Within ML-DFT (r2SCAN), Ni3Ga on amorphous HfO2 with 7 O/nm² between them (remark: a learned potential made the glass) is found to have a work of adhesion W$_{ad}$ for rigid separation of 2.9 J/m2.

Co3Bi on amorphous HfSiO4 with 7 O/nm² between them was studied in ML-DFT (r2SCAN) (remark: a learned potential made the glass), where its work of adhesion W$_{ad}$ for rigid separation equals 1.2 J/m2.

BaCr/Al$_2$O$_3$, with 2 interfacial O atoms per nm² was studied in ML-DFT (r2SCAN) (remark: a learned potential made the glass), where its work of adhesion W$_{ad}$ for rigid separation equals 2.3 J/m2.

Tl$_3$Zn/HfO$_2$ was studied in ML-DFT (r2SCAN) (remark: a learned potential made the glass), where its work of adhesion W$_{ad}$ for rigid separation equals 0.4 J/m2.

Within ML-DFT (r2SCAN), AlMo/Al$_2$O$_3$, with 4.5 interfacial O atoms per nm² (remark: a learned potential made the glass) is found to have a work of adhesion W$_{ad}$ for rigid separation of 2.3 J/m2.

Within ML-DFT (r2SCAN), crystalline ReTi on amorphous HfO2 (remark: a learned potential made the glass) is found to have a work of adhesion W$_{ad}$ for rigid separation of 3.9 J/m2.

Within ML-DFT (r2SCAN), largely disordered W$_3$Ir/HfO$_2$, with 4.5 interfacial O atoms per nm² (remark: a learned potential made the glass) is found to have a work of adhesion W$_{ad}$ for rigid separation of 3.1 J/m2.

Within ML-DFT (r2SCAN), Bi3Ru on amorphous ZrO2 (remark: a learned potential made the glass) is found to have a work of adhesion W$_{ad}$ for rigid separation of 0.1 J/m2.

crystalline PdRu/Al$_2$O$_3$ was studied in ML-DFT (r2SCAN) (remark: a learned potential made the glass), where its work of adhesion W$_{ad}$ for rigid separation equals 1.2 J/m2.

Within ML-DFT (r2SCAN), MoPb/SiO$_2$ (remark: a learned potential made the glass) is found to have a work of adhesion W$_{ad}$ for rigid separation of 0.1 J/m2.

Within ML-DFT (r2SCAN), CaGa/SiO$_2$ (remark: a learned potential made the glass) is found to have a work of adhesion W$_{ad}$ for rigid separation of 2.2 J/m2.

largely disordered Zr$_3$Tc/Al$_2$O$_3$, with 4.5 interfacial O atoms per nm² was studied in ML-DFT (r2SCAN) (remark: a learned potential made the glass), where its work of adhesion W$_{ad}$ for rigid separation equals 3.1 J/m2.

Within ML-DFT (r2SCAN), crystalline Ir$_3$W/Al$_2$O$_3$ (remark: a learned potential made the glass) is found to have a work of adhesion W$_{ad}$ for rigid separation of 2.0 J/m2.

PbSi$_3$/ZrO$_2$, with 4.5 interfacial O atoms per nm² was studied in ML-DFT (r2SCAN) (remark: a learned potential made the glass), where its work of adhesion W$_{ad}$ for rigid separation equals 2.7 J/m2.

Within ML-DFT (r2SCAN), Ba$_3$Ir/SiO$_2$ (remark: a learned potential made the glass) is found to have a work of adhesion W$_{ad}$ for rigid separation of 2.3 J/m2.

MoSr/HfO$_2$, with 2 interfacial O atoms per nm² was studied in ML-DFT (r2SCAN) (remark: a learned potential made the glass), where its work of adhesion W$_{ad}$ for rigid separation equals 2.7 J/m2.

crystalline Hf$_3$Si/HfSiO$_4$ was studied in ML-DFT (r2SCAN) (remark: a learned potential made the glass), where its work of adhesion W$_{ad}$ for rigid separation equals 2.9 J/m2.

Within ML-DFT (r2SCAN), PbTi/SiO$_2$ (remark: a learned potential made the glass) is found to have a work of adhesion W$_{ad}$ for rigid separation of 0.1 J/m2.

Within ML-DFT (r2SCAN), GaMg on amorphous SiO2 (remark: a learned potential made the glass) is found to have a work of adhesion W$_{ad}$ for rigid separation of 0.9 J/m2.

Within ML-DFT (r2SCAN), crystalline MoAlN$_2$/ZrO$_2$ (remark: a learned potential made the glass) is found to have a work of adhesion W$_{ad}$ for rigid separation of 2.8 J/m2.

Within ML-DFT (r2SCAN), crystalline TaZrCd$_2$/Al$_2$O$_3$, with 4.5 interfacial O atoms per nm² (remark: a learned potential made the glass) is found to have a work of adhesion W$_{ad}$ for rigid separation of 2.6 J/m2.

Within ML-DFT (r2SCAN), crystalline Ag$_3$Ti/ZrO$_2$ (remark: a learned potential made the glass) is found to have a work of adhesion W$_{ad}$ for rigid separation of 2.3 J/m2.

Pd$_3$Ta/HfSiO$_4$, with 7 interfacial O atoms per nm² was studied in ML-DFT (r2SCAN) (remark: a learned potential made the glass), where its work of adhesion W$_{ad}$ for rigid separation equals 1.8 J/m2.

Within ML-DFT (r2SCAN), crystalline Ni3Al on amorphous HfSiO4 with 2 O/nm² between them (remark: a learned potential made the glass) is found to have a work of adhesion W$_{ad}$ for rigid separation of 1.4 J/m2.